These calculated values have been blurred a little, so none is exact

Within approximate HSE06, a Ti–H defect pair (Ti_Ga–H_i) in beta-gallium oxide (C2/m) is found to have a binding energy (positive if they attract) (Ti_Ga(+1) + H_i(+1) → Ti_Ga–H_i(+2)) of -0.94 eV.

Within approximate HSE06, a Sc–Sc defect pair (Sc_Hf–Sc_Hf) in baddeleyite-type hafnium oxide is found to have a binding energy (positive if they attract) (between neutral defects) of 1.43 eV.